Estimates, from a fitted model

# ML-estimated lattice part of the thermal conductivity [W m⁻¹ K⁻¹]; ML-estimated Debye temperature [K]; ML-estimated mean atomic volume [Å³]
Ge2Sb2S5 = 1.2, 230, 24
V2Te5 = 2.6, 170, 25
Sc4SiTe3 = 5.7, 290, 24
Y2PS = 11, 390, 22
SnAgEu (space group P63/mmc) = 1.6, 210, 26
SrZrPt3 = 3.4, 230, 19.3
ZnBrTeO = 1.4, 180, 25
SrZn1.7Sn0.3Sb2 = 1.4, 210, 28
AlCu2As = 2.9, 280, 14.5
WRu6.7Ir0.3 = 12, 490, 13.9
Al2Ba5Sb6 = 0.79, 190, 37
Be2NaP5Sn3 = 4.8, 340, 21
NaTe2 = 0.68, 150, 32
BeIn2P3 = 21, 370, 21
SnCu3As7 = 3.0, 270, 21
Ir0.99Pt0.01As2Te = 5.8, 260, 21
Fe2In3 = 1.9, 260, 18.2
TeTiS (space group P-3m1) = 3.7, 230, 23
Ir3EuP7 = 11, 380, 16.3
Mn3Gd4Cs2S10 = 1.3, 220, 26
CrCuSe4 = 3.0, 260, 20
ZrCo0.72Ir0.28Sb = 10, 350, 19.1
CdSb3 = 1.1, 160, 30
RhW3Si3 = 6.5, 400, 14.0
CuCr0.84Ga0.16Te2 = 1.5, 190, 24
B0.13Ga0.87P = 24, 460, 19.1
Bi2Tl0.002Cu0.008S3 = 1.0, 190, 25
Li2CsSb = 1.1, 190, 30
CoWBiO (space group P4/nmm) = 4.3, 190, 16.5
V2Ba3S8 = 0.8, 230, 26
ErNiSb0.9Sn0.1 = 3.6, 320, 21
Mg3SmAs3 = 3.8, 330, 24